Task: estimate the ML-r²SCAN+rVV10 result for MgZn2Cl6 (Pmmn, orthorhombic).
Answer: hole mass 2.72 m_e

Task: estimate the ML-r²SCAN result for Ga2MoO6 (C2, monoclinic).
Answer: hole mass 4.5 m_e

Q: What does ML-r²SCAN+rVV10 give for K2TlLaBr6 (C2, monoclinic)?
A: The hole mass is 2.78 m_e.

Q: What does ML-r²SCAN+U+rVV10 give for (NH4)2BiF5·6H2O (P-3c1, trigonal)?
A: The hole mass is 6.6 m_e.